Surrogate-model predictions

4H-SiC (P63mc), O on C's site next to Sc on Si's site by ML-estimated hybrid DFT (HSE06) -> binding energy (positive if bound) for E$_{F}$ at the VBM 1.94 eV